Rough figures, taken from calculations and perturbed at random.

With the approximate PBE0 functional, the E_bind (v_Hf^2- + v_O^2+ → (v_Hf–v_O)^0, positive if bound) for an oxygen–hafnium divacancy (v_O–v_Hf) in tetragonal HfSiO4 (hafnium orthosilicate) (No. 141) works out to 3.01 eV.
With approximate DFT-HSE06, the E(impurity at interface) − E(impurity in bulk Ge) for C replacing Ge or Si at the interface between Ge and the Si(111) substrate (areal density 1.95 × 10¹⁴ cm⁻²) is about -0.26 eV.
We report the approximate r2SCAN+rVV10 with HSE06 band edges CBM of BN relative to GeI2 for monolayer BN stacked on monolayer GeI2 as about 2.23 eV.
With the approximate DFT-r2SCAN functional, the metastable ε(4+/3+) − Ev for the vacancy-carbon pair (v_O–C_O) in quartz (silicon dioxide) (No. 154) (remark: the host may rearrange around C_O–v_O(+4); C_O–v_O(+4) may not be converged) works out to about -0.3 eV.
We report the approximate DFT-HSE06 E_bind (neutral pair from neutral constituents, positive if bound) for the hydrogen-aluminum pair (H_i–Al_Zn) in cubic ZnTe (zinc telluride) (No. 216) as 2.37 eV.
For a system consisting of Fe in place of Ga or In at the interface of In0.25Ga0.75As on GaAs(001) (1.56×10¹⁴ per cm²), the approximate DFT-HSE06 interfacial segregation energy relative to bulk In0.25Ga0.75As is -0.01 eV.
Note on Mg on Ti's site next to Na on Sr's site in tetragonal SrTiO3 (I4/mcm) (remark: sensitive to the host's soft mode; the perfect host can distort, which the reference lacks; the host may rearrange around Mg_Ti–Na_Sr(0); the host may rearrange around Mg_Ti(0)): E_bind (neutral pair from neutral constituents, positive if bound) with approximate DFT-HSE06 is 0.37 eV.
For reference, the approximate HSE06 (VASP, unrelaxed) ΔSBH for electrons for Ga for Ge in the film (site 6, with 7 Ti and 2 Si as neighbours) at a contact of amorphous Ti0.62(Si,Ge)0.38 on Si0.5Ge0.5, sample 4 is -0.03 eV.
We consider Zn on Sn's site next to interstitial H in rutile SnO2 (P42/mnm), for which the approximate DFT-HSE06 E_bind (Zn_Sn^- + H_i^+ → (Zn_Sn–H_i)^0, positive if bound) is about 0.92 eV.
